Surrogate-model predictions

## cubic BAs, Cu–O defect pair (Cu_i–O_As)
ML-HSE06 results
binding energy (positive if they attract) (between neutral defects): 2 eV

## beta-Ga2O3 (#12), Ge–C defect pair (Ge_Ga–C_O)
ML-predicted HSE06 results
binding energy (positive if they attract) (Fermi level at the conduction band's bottom): 1.61 eV

## argutite (GeO2), W–La defect pair (W_Ge–La_Ge)
surrogate HSE06 results
binding energy (positive if they attract) (La_Ge(-1) + W_Ge(0) → La_Ge–W_Ge(-1)): 0.28 eV

## SiC (#216), diffusion of the In_Si-Va_Si complex, 3C, q = -1
ML-predicted r²SCAN results
migration barrier: 4.86 eV

## HfZrO4 (#7), Li–In defect pair (Li_i–In_Hf), chemically ordered alloy
ML-estimated HSE06 results
binding energy (positive if they attract) (In_Hf(-1) + Li_i(+1) → In_Hf–Li_i(0)): 0.39 eV

## monoclinic ZrO2 (P21/c), Ca on Zr's site next to Cu on Zr's site
ML-HSE06 results
binding energy (positive if they attract) (Fermi level at mid-gap): -0.29 eV

## Si, vacancy-mediated vanadium diffusion on the Si sublattice, q = +2
surrogate r²SCAN results
migration barrier: 1.89 eV

## rutile TiO2 (P42/mnm), Si on O's site next to interstitial Li
estimated HSE06 results
remark: shallow levels aren't counted
transition level above valence band (+1/0): 2.77 eV